Surrogate-model predictions

1. a-Al0.91Na0.09O1.41: ML-r2SCAN (remark: a learned potential made the glass) low-frequency dielectric constant 8
2. a-As31Ge19Se12Te38: ML-r2SCAN (remark: a learned potential made the glass) low-frequency dielectric constant 18